All results below come from a machine-learned surrogate that estimates what the named method would give; none is a calculation or measurement. Some random noise has been added.

Note that the ML-predicted r2SCAN segregation energy (final minus initial energy as the dopant leaves the semiconductor interior for the best interface site) for the Mg_Si substitutional defect at the interface that Si(111) forms with W5Si3 (remark: an idealized interface) is about -3.2 eV.
The ML-predicted r2SCAN functional places the segregation energy (energy change on moving the dopant from inside the semiconductor to its most stable interface site) for the TaGe2/Ge(111) heterointerface hosting an extra Mo atom between lattice sites (remark: an idealized interface) at -4.1 eV.
The ML-predicted r2SCAN number for the best-site segregation energy (interface minus semiconductor interior) of the Gd3Si5/Si(110) heterointerface hosting one Al atom in an interstitial position (remark: an idealized interface) is -2.9 eV.
Note on a substitutional As atom at an interface site in the Tl/Ge(111) stack (remark: an idealized interface): interface segregation energy (referenced to the dopant inside the semiconductor, negative if the best interface site attracts it) with ML-predicted r2SCAN is about -1.67 eV.
The segregation energy per dopant atom for a single Al atom replacing Si in the interfacial region of HfN/Si(100) (remark: an idealized interface), according to ML-predicted r2SCAN, is about -1.2 eV.
The ML-predicted r2SCAN result for the interface segregation energy (lowest-energy interface site minus semiconductor bulk site) of a substitutional Be atom at the interface of SnO2 on Si(100) (remark: an idealized interface; a learned potential made the glass) is about -1.3 eV.
System: a single C atom replacing Si at the GdSi2/Si(100) interface (remark: an idealized interface); functional: ML-predicted r2SCAN; segregation energy (dopant energy at the best interface site minus that inside the semiconductor): -1.1 eV.
As for the Ru_i defect at the junction of NbGe2 and Si(110) (remark: an idealized interface), the dopant segregation energy with ML-predicted r2SCAN comes out at -2.3 eV.
Here the interfacial segregation energy for the Mg-on-Si substitution sitting between the ScGe film and the Si(110) surface (remark: an idealized interface) is given by ML-predicted r2SCAN as -3.7 eV.
